crystal, space group, functional, photon energy at which the direct absorption coefficient reaches 1 μm⁻¹ [eV]
C12H12BIN8Pb, No. 2, ML-r2SCAN+rVV10 shifted to the HSE06 gap, 4.66
Ag2ZnIn2S5, No. 8, ML-r2SCAN+rVV10 shifted to the HSE06 gap, 1.42
CoF3, P4/mbm, ML-r2SCAN+U shifted to the HSE06 gap, 4.27
NiSn2O5, No. 14, ML-r2SCAN+U shifted to the HSE06 gap, 3.41
KAgP2S4, R-3, ML-r2SCAN shifted to the HSE06 gap, 3.05
Rb2NaAu3Sb2, No. 166, ML-r2SCAN+rVV10 shifted to the HSE06 gap, 1.48
Rb4LiAg2At3Cl16, No. 143, ML-r2SCAN+rVV10 shifted to the HSE06 gap, 2.22
Pb2VO2(SeO3)2Cl, No. 4, ML-r2SCAN shifted to the HSE06 gap, 3.38
C16H16Li2Cl4CoN10, C2/m, ML-r2SCAN+rVV10 shifted to the HSE06 gap, 4.88
Rb2Na5PaSb2F18, No. 164, ML-r2SCAN shifted to the HSE06 gap, 4.60
GaSBr, No. 31, ML-r2SCAN shifted to the HSE06 gap + SOC, 3.67
Sm3TlS6, No. 58, ML-r2SCAN shifted to the HSE06 gap, 1.84
Mn2O3Br, No. 62, ML-r2SCAN+U shifted to the HSE06 gap, 1.97
FrTaBr6, No. 15, ML-r2SCAN+rVV10 shifted to the HSE06 gap, 2.99
RbAs(PO4)2, No. 155, ML-r2SCAN shifted to the HSE06 gap, 5.52
C24H16Cl4I2N4O4Th2, P-1, ML-r2SCAN+rVV10 shifted to the HSE06 gap, 2.83